Estimated by a model fitted to DFT

zinc-blende Si$_{0.5}$Ge$_{0.5}$ (space group F$\bar{4}$3m, No. 216), oxygen-nickel pair ($\mathrm{O_{Ge}}$–$\mathrm{Ni_{i}}$), an ordered alloy; ML-predicted HSE06 (remark: shallow levels aren't counted); (+/2+) charge transition level above the VBM: 0.1 eV
ZB GaAs, calcium-fluorine pair ($\mathrm{Ca_{Ga}}$–$\mathrm{F_{As}}$); ML-estimated HSE06 (remark: shallow levels aren't counted); (-/+) charge transition level above the VBM: 0.96 eV
4H-SiC, chlorine-yttrium pair ($\mathrm{Cl_{C}}$–$\mathrm{Y_{C}}$); ML-predicted HSE06 (remark: shallow levels aren't counted); (+/2+) charge transition level above the VBM: 2.21 eV
CaF2 (space group Fm-3m), P on F's site next to a vacancy of Ca; ML-estimated HSE06 (remark: shallow levels aren't counted); (3-/2-) charge transition level above the VBM: 6.38 eV
o-HfO$_{2}$ (space group Pca2$_{1}$, No. 29), fluorine-nickel pair ($\mathrm{F_{O}}$–$\mathrm{Ni_{Hf}}$); ML-HSE06 (remark: shallow levels aren't counted); (5-/4-) charge transition level above the VBM: 5.99 eV
zinc-blende GaP, carbon-niobium pair ($\mathrm{C_{P}}$–$\mathrm{Nb_{Ga}}$); surrogate HSE06 (remark: shallow levels aren't counted); acceptor ionization energy (-/0): 1.56 eV
zinc-blende InP, strontium-vacancy pair ($\mathrm{Sr_{In}}$–$\mathrm{V_{P}}$); ML-estimated HSE06 (remark: shallow levels aren't counted); (0/2+) charge transition level above the VBM: 0.48 eV
α-quartz GeO$_{2}$ (space group P3$_{1}$21, No. 152), lanthanum-titanium pair ($\mathrm{La_{Ge}}$–$\mathrm{Ti_{Ge}}$); ML-predicted HSE06 (remark: shallow levels aren't counted); (0/+) charge transition level above the VBM: 1.44 eV